Estimates for ideal, clean interfaces

According to estimated r2SCAN+rVV10, the tugarinovite-type MoO2(100)/Mg(0001) interface (remark: this method has passed no lab check, and failed one on pairs that react) has a separation work of 1.87 J m-2.

According to estimated r2SCAN+rVV10, V3Sn(110) grown on Pd(100) has an ideal work of separation (W_sep) of 5.41 J m-2.

According to estimated r2SCAN+rVV10, PdGe(101) grown on Lu(10-10) has an ideal work of separation (W_sep) of 3.31 J m-2.

According to estimated r2SCAN+rVV10, Ta2C(0001) grown on InP(111)B (remark: this method failed a lab check: work of separation) has an ideal work of separation (W_sep) of 3.64 J m-2.

According to estimated r2SCAN+rVV10, Nb2AlC(0001) grown on La2O2Te(103) (remark: this method failed a lab check: work of separation) has an ideal work of separation (W_sep) of 1.94 J m-2.

At the estimated r2SCAN+rVV10 level, CaTi2O4(021) grown on Ti2GaC(0001) shows an ideal work of separation (W_sep) of 3.47 J m-2.

At the estimated r2SCAN+rVV10 level, K(111) grown on W2B(101) shows an ideal work of separation (W_sep) of 1.23 J m-2.

According to estimated r2SCAN+rVV10, Fm-3m YH2(111) on Imma BaAg2(112) has an ideal work of separation (W_sep) of 1.03 J m-2.

According to estimated r2SCAN+rVV10, DyH2(111) grown on PbF2(111) (remark: this method failed a lab check: work of separation) has an ideal work of separation (W_sep) of 1.42 J m-2.

According to estimated r2SCAN+rVV10, Ca(110) grown on Hf(0001) has an ideal work of separation (W_sep) of 1.74 J m-2.

According to estimated r2SCAN+rVV10, TiC(100) grown on AlTi4N3(0001) has an ideal work of separation (W_sep) of 4.36 J m-2.

According to estimated r2SCAN+rVV10, W2C(101) grown on CrO2(110) has an ideal work of separation (W_sep) of 3.13 J m-2.

According to estimated r2SCAN+rVV10, P-43m Cu3TaSe4(110) on F-43m InSb(110) has an ideal work of separation (W_sep) of 0.55 J m-2.

According to estimated r2SCAN+rVV10, I4/mcm Mo2B(211) on I-42d AgAlTe2(110) (remark: this method failed a lab check: work of separation) has an ideal work of separation (W_sep) of 1.76 J m-2.

According to estimated r2SCAN+rVV10, BaB2Se6(001) grown on LaGaO3(100) has an ideal work of separation (W_sep) of 0.49 J m-2.

At the estimated r2SCAN+rVV10 level, Pnma Ni2Si(001) on Im-3m W(110) shows an ideal work of separation (W_sep) of 5.06 J m-2.

According to estimated r2SCAN+rVV10, Nb(110) grown on Pt2Ge3(201) has an ideal work of separation (W_sep) of 3.72 J m-2.

According to estimated r2SCAN+rVV10, Ta2Te3(20-1) grown on TlCl(100) (remark: this method failed a lab check: work of separation) has an ideal work of separation (W_sep) of 0.25 J m-2.

At the estimated r2SCAN+rVV10 level, P63/mmc Hf(0001) on I41/amd Sn(101) shows an ideal work of separation (W_sep) of 2.96 J m-2.

At the estimated r2SCAN+rVV10 level, YGe(010) grown on Co2MnGe(110) shows an ideal work of separation (W_sep) of 2.87 J m-2.

At the estimated r2SCAN+rVV10 level, I4/mmm In(101) on Imma BaAg2(011) shows an ideal work of separation (W_sep) of 1.17 J m-2.

According to estimated r2SCAN+rVV10, Pnma ZrGe(110) on P41212 MgAs4(101) (remark: this method failed a lab check: work of separation) has an ideal work of separation (W_sep) of 1.32 J m-2.

At the estimated r2SCAN+rVV10 level, RbPrSe2(10-11) grown on Nd2O2Te(103) shows an ideal work of separation (W_sep) of 0.65 J m-2.

According to estimated r2SCAN+rVV10, Pd4Se(100) grown on K2O(111) (remark: this method failed a lab check: work of separation) has an ideal work of separation (W_sep) of 1.13 J m-2.